face-centered cubic gold(111) contact on rhombohedral indium fluoride (11-20), lattice match 3 by ML-r²SCAN+rVV10 with HSE06 band edges (remark: this method failed a lab check) => barrier height Φ$_{Bn}$ 1.47 eV
face-centered cubic aluminum(100) contact on triclinic Nb$_{2}$Se$_{9}$(001) by ML-r²SCAN+rVV10 with HSE06 band edges (remark: this method failed a lab check) => barrier height Φ$_{Bn}$ 0.76 eV
P-3m1 Ta2C(0001) on Fm-3m Mg2Sn(111) by ML-r²SCAN+rVV10 with HSE06 band edges (remark: this method failed a lab check) => barrier height Φ$_{Bn}$ -0.17 eV
CrB-type nickel monoboride (010) contact on orthorhombic potassium peroxide (010) by ML-r²SCAN+rVV10 with HSE06 band edges (remark: this method failed a lab check) => barrier height Φ$_{Bn}$ 3.12 eV